zinc manganese oxide (ZnMn2O4) (Cm) / ML-r2SCAN+U / effective hole mass: 2.34 m_e
SrCaHf2O6 (Pmn21) / ML-r2SCAN / effective hole mass: 3.4 m_e
KNa2In4AgCl16 (P-3m1) / ML-r2SCAN+rVV10 / effective hole mass: 13.5 m_e
tribarium diarsenide (Ba3As2) (P-3m1) / ML-HSE06 with spin-orbit coupling where it matters, averaged at 300 K, over all directions / ⟨mh*⟩ (HSE06): 0.39 m_e
VI2 (P21/c) / ML-r2SCAN+U+rVV10 / effective hole mass: 7.2 m_e
CsSm2Zr2Sc2F21 (P21/c) / ML-r2SCAN / effective hole mass: 30.4 m_e
FrCs3Ca2Th2S8 (C2/m) / ML-r2SCAN+rVV10 / effective hole mass: 2.00 m_e
Zr4Sn5Bi6O24 (P21) / ML-r2SCAN+rVV10 / effective hole mass: 2.92 m_e
Na5GdMo4O16 (I41/a) / ML-r2SCAN / effective hole mass: 14.1 m_e
Ca21Bi8Br18 (P6222) / ML-r2SCAN / effective hole mass: 0.91 m_e
KNa2PSe4 (P-421c) / ML-r2SCAN+rVV10 / effective hole mass: 1.41 m_e
Bi2TiO5 (Pnma) / ML-r2SCAN / effective hole mass: 1.83 m_e